Estimated by a model fitted to DFT

estimated r2SCAN+rVV10 gives YPt₃(100) on top of Mo₂B(001) a separation work of 5.74 J m⁻². estimated r2SCAN+rVV10 predicts that I4/mmm Ca4P2O(001) on Pnma BaBr2(100) has a separation work of 0.32 J m⁻².